Estimates for ideal, clean interfaces

Compound  Theory  Remark  Work of separation W$_{sep}$ [J/m^2]
Cmcm CaSO4(010) on Fm-3m Rb2PtCl6(100)  ML-estimated r2SCAN+rVV10  -  0.2
R$\bar{3}$m PdCoO$_{2}$(0001)/P6/mmm La$_{10}$Si$_{8}$O$_{3}$(10$\bar{1}$0) junction  ML-estimated r2SCAN+rVV10  -  4.1
P$\bar{3}$1m Ta$_{2}$N(10$\bar{1}$0)/P4$_{2}$/nmc HfO$_{2}$(001) junction  ML-estimated r2SCAN+rVV10  this method failed a lab check: work of separation  3.1
Fd$\bar{3}$m HfMo$_{2}$(110)/Fm$\bar{3}$m SrO(100) junction  ML-estimated r2SCAN+rVV10  this method failed a lab check: work of separation  1.7